Machine-learning estimates for known or invented materials

At the ML-r2SCAN+rVV10 level, a film of nickel(001) on dimolybdenum nitride (100) (remark: this method failed a lab check) shows an interface separation energy of 4.00 J m⁻². According to ML-r2SCAN+rVV10, a film of CuPd(110) on ZrO2-terminated barium zirconate (001) (remark: this method failed a lab check) has an interface separation energy of 1.33 J m⁻². At the ML-r2SCAN+rVV10 level, a film of aluminum(111) on magnesium tungstate (1̄11) (remark: this method failed a lab check) shows an interface separation energy of 0.87 J m⁻². According to ML-r2SCAN+rVV10, a film of silver(111) on cobalt monosilicide (110) (remark: this method failed a lab check) has an interface separation energy of 2.14 J m⁻². At the ML-r2SCAN+rVV10 level, a film of platinum(111) on niobium nitride (001) (remark: this method failed a lab check) shows an interface separation energy of 3.39 J m⁻². At the ML-r2SCAN+rVV10 level, a film of gallium(010) on Si-terminated pentamolybdenum trisilicide (110) (remark: this method failed a lab check) shows an interface separation energy of 2.26 J m⁻². According to ML-r2SCAN+rVV10, a film of zirconium(0001) on vanadium monoboride (101) (remark: this method failed a lab check) has an interface separation energy of 4.45 J m⁻². At the ML-r2SCAN+rVV10 level, a film of iridium(111) on zirconium monosilicide (210) (remark: this method failed a lab check) shows an interface separation energy of 4.50 J m⁻². At the ML-r2SCAN+rVV10 level, a film of CuAu(101) on ceria(110) (remark: this method failed a lab check) shows an interface separation energy of 1.04 J m⁻². At the ML-r2SCAN+rVV10 level, a film of tantalum(110) on titanium carbide (110) (remark: this method failed a lab check) shows an interface separation energy of 5.56 J m⁻². At the ML-r2SCAN+rVV10 level, a film of iridium(111) on vanadium carbide (110) (remark: this method failed a lab check) shows an interface separation energy of 5.19 J m⁻². At the ML-r2SCAN+rVV10 level, a film of chromium(110) on barium fluoride (110) (remark: this method failed a lab check) shows an interface separation energy of 0.60 J m⁻². At the ML-r2SCAN+rVV10 level, a film of tungsten(110) on BaO-terminated barium zirconate (001) (remark: this method failed a lab check) shows an interface separation energy of 1.01 J m⁻². According to ML-r2SCAN+rVV10, Ga(010) on HfSiO4(100) (zircon structure) (remark: this method failed a lab check) has an interface separation energy of 0.75 J m⁻². According to ML-r2SCAN+rVV10, a film of lead(001) on TiSi-terminated pentatitanium trisilicide (101̄1) (remark: this method failed a lab check) has an interface separation energy of 1.63 J m⁻². At the ML-r2SCAN+rVV10 level, a film of AgMg(110) on tantalum disilicide (112̄1) (remark: this method failed a lab check) shows an interface separation energy of 2.18 J m⁻². At the ML-r2SCAN+rVV10 level, a film of vanadium(110) on C49-type titanium disilicide (111) (remark: this method failed a lab check) shows an interface separation energy of 4.35 J m⁻². At the ML-r2SCAN+rVV10 level, a film of nickel(001) on ditungsten carbide (101) (remark: this method failed a lab check) shows an interface separation energy of 4.49 J m⁻². At the ML-r2SCAN+rVV10 level, a film of ruthenium(0001) on titanium carbide (110) (remark: this method failed a lab check) shows an interface separation energy of 5.42 J m⁻². At the ML-r2SCAN+rVV10 level, Ru(0001) on TiN(001) (rock salt structure) (remark: this method failed a lab check) shows an interface separation energy of 2.90 J m⁻². According to ML-r2SCAN+rVV10, a film of lead(001) on tungsten disilicide (001) (remark: this method failed a lab check) has an interface separation energy of 1.39 J m⁻². At the ML-r2SCAN+rVV10 level, a film of Pt₃Sn(111) on lead fluoride (110) (remark: this method failed a lab check) shows an interface separation energy of 0.58 J m⁻². According to ML-r2SCAN+rVV10, a film of titanium aluminide (101) on B-terminated vanadium diboride (0001) (remark: this method failed a lab check) has an interface separation energy of 4.79 J m⁻².